Estimates for ideal, clean interfaces

formula, theory, remark, result
Ti8C5(01-12) (R-3m)/TaMoN(001) (P4/nmm) interface, estimated r²SCAN+rVV10, -, ideal work of separation (W_sep) 4.29 J m⁻²
Pnma Ni2Si(001) on P-62m TaN(10-10), estimated r²SCAN+rVV10, -, ideal work of separation (W_sep) 3.8 J m⁻²
Pm-3m PrMg(110) on I4/mmm HfH2(112), estimated r²SCAN+rVV10, -, ideal work of separation (W_sep) 2.02 J m⁻²
F-43m NiMnSb(111) on P63/mmc Zn(0001), estimated r²SCAN+rVV10, -, ideal work of separation (W_sep) 2.38 J m⁻²
P63/mmc Ti2AlC(0001) on Pm-3m LaAlO3(110), estimated r²SCAN+rVV10, this method failed a lab check: work of separation, ideal work of separation (W_sep) 2.62 J m⁻²
Fm-3m Ir(110) on Cmcm ZrSi(010), estimated r²SCAN+rVV10, -, ideal work of separation (W_sep) 5.1 J m⁻²
Fm-3m SrS(100) on Pca21 PtGeSe(010), estimated r²SCAN+rVV10, -, ideal work of separation (W_sep) 0.54 J m⁻²
Ag(111) on TiAl-ended Ti3AlC(111) (antiperovskite structure), estimated r²SCAN+rVV10, "this method has passed no lab check, and failed one on pairs that react", separation work 2.82 J m⁻²
MoSi2(101) (I4/mmm)/FeAl3Si2(110) (Pbcn) interface, estimated r²SCAN+rVV10, -, ideal work of separation (W_sep) 3.03 J m⁻²
Cu(111) (Fm-3m)/LiTl(111) (Pm-3m) interface, estimated r²SCAN+rVV10, -, ideal work of separation (W_sep) 1.85 J m⁻²
Zr5Al3C(10-10) (P6_3/mcm)/MgAu(110) (Pm-3m) interface, estimated r²SCAN+rVV10, -, ideal work of separation (W_sep) 2.67 J m⁻²
P4/mmm MnPt(110) on I4/mmm In(101), estimated r²SCAN+rVV10, -, ideal work of separation (W_sep) 2.33 J m⁻²